Machine-learning estimates, not calculations

When Ge on Ti's site next to interstitial Ni in rutile TiO2 is calculated with estimated HSE06, the binding energy of the neutral pair is 0.14 eV.
We ran ML-predicted HSE06 on a vacancy left by a missing O atom immediately neighbouring one N atom in an interstitial position in monoclinic HfO2 and found that its binding energy of the complex formed via v_O(+2) + N_i(+1) → v_O–N_i(+3) is 0.49 eV.
When B in place of one Ga atom next to Ta at a Ga site in hexagonal GaN is calculated with ML-HSE06, the pair binding energy (B_Ga(0) + Ta_Ga(0) → B_Ga–Ta_Ga(0)) is 0.34 eV.
When S at a site normally held by O and substitutional F on the O site on neighbouring sites in α-quartz SiO2 is calculated with estimated HSE06, the energy lowering upon pairing, F_O(+1) + S_O(0) → F_O–S_O(+1) is 0.59 eV.
When F on C's site next to Mg on C's site in cubic diamond (C) is calculated with surrogate HSE06, the binding energy when E_F lies at the valence band's top is 3.78 eV.
We ran ML-estimated HSE06 on a nearest-neighbor pair of an O atom at an interstitial site and a Zr vacancy in HfZrO4 in Pc (an ordered alloy) and found that its binding energy (positive if they attract) (v_Zr(-4) + O_i(0) → v_Zr–O_i(-4)) is 1.28 eV.
We ran ML-HSE06 on substitutional Mo on the Zr sublattice paired with a Li atom at an interstitial site in monoclinic ZrO2 and found that its binding energy when E_F lies at the conduction band's bottom is 0.4 eV.
When Al on Si's site next to interstitial Cu in 4H-SiC is calculated with estimated HSE06, the neutral binding energy is 3.41 eV.
When the nearest-neighbour configuration of an interstitial C atom and interstitial Si in diamond cubic Si in Fd-3m is calculated with ML-estimated HSE06, the complex binding energy with E_F at the valence band's top is 2.2 eV.
When C on Ga's site next to Ga on O's site in beta-Ga2O3 in C2/m is calculated with ML-estimated HSE06, the stabilization energy of the pair in C_Ga(+1) + Ga_O(+3) → C_Ga–Ga_O(+4) is 1.42 eV.
We ran ML-predicted HSE06 on a nearest-neighbor pair of a Zr atom occupying a Ga site and Ti at a Zn site in crystalline InGaZnO4, with Ga and Zn ordered in rows and found that its binding energy (positive if they attract) (between neutral defects) is -0.46 eV.
When the Li_Mg-Y_Mg pair in MgO in Fm-3m is calculated with estimated HSE06, the binding energy evaluated at the conduction band's bottom is 0.47 eV.
When the In_Be substitutional defect as a nearest neighbour of one Ge atom in place of a host Be atom in wurtzite BeO is calculated with ML-predicted HSE06, the binding energy of the complex formed via Ge_Be(0) + In_Be(+1) → Ge_Be–In_Be(+1) is 0.26 eV.
When an extra, interstitial N atom beside a Li atom occupying an Al site in wurtzite AlN in P63mc is calculated with estimated HSE06, the energy gain upon Li_Al(-2) + N_i(-1) → Li_Al–N_i(-3) is -0.77 eV.
We ran ML-HSE06 on In on Zn's site next to interstitial F in wurtzite ZnO and found that its binding energy (positive if they attract) (Fermi level at mid-gap) is 0.72 eV.
When the Li_Si-O_i complex in β-Si3N4 in P63/m is calculated with ML-predicted HSE06, the complex binding energy, Li_Si(-2) + O_i(0) → Li_Si–O_i(-2) is 1.32 eV.
When one Cu atom in an interstitial position and the Hf-on-Al substitution side by side in α-Al2O3 in R-3c is calculated with ML-HSE06, the binding energy (Fermi level at mid-gap) is -0.07 eV.
We ran surrogate HSE06 on a nearest-neighbor pair of a H atom at an interstitial site and substitutional B on the Mo sublattice in bulk 2H-MoS2 and found that its binding energy (positive if they attract) (between neutral defects) is 2.19 eV.
We ran ML-estimated HSE06 on the nearest-neighbour pair of O at an interstitial site and Ti at a site normally held by Ge in diamond-cubic Ge and found that its association energy for Ti_Ge(0) + O_i(0) → Ti_Ge–O_i(0) is 0.57 eV.
When a nearest-neighbor pair of interstitial Li and a Sn atom occupying a Ge site in SiGe, ordered as zinc blende (the real alloy is random) is calculated with surrogate HSE06, the binding energy of the neutral pair is 0.09 eV.
When the nearest-neighbour pair of one Li atom in an interstitial position and P substituting for Ga in zinc-blende GaAs in F-43m is calculated with ML-estimated HSE06, the energy lowering upon pairing, P_Ga(0) + Li_i(+1) → P_Ga–Li_i(+1) is 0.39 eV.
We ran estimated HSE06 on Ta on the Ge sublattice in the first coordination shell of Al substituting for Ge in α-quartz GeO2 in P3121 and found that its binding energy (positive if they attract) (between neutral defects) is 4.54 eV.
We ran surrogate HSE06 on Nb substituting for Sc as a nearest neighbour of Fe occupying one Sc site in bixbyite Sc2O3 and found that its binding energy (positive if they attract) (between neutral defects) is 1.56 eV.
We ran ML-predicted HSE06 on Fe on In's site next to Mo on In's site in bixbyite In2O3 in Ia-3 and found that its pair binding energy (Fe_In(0) + Mo_In(+2) → Fe_In–Mo_In(+2)) is 0.56 eV.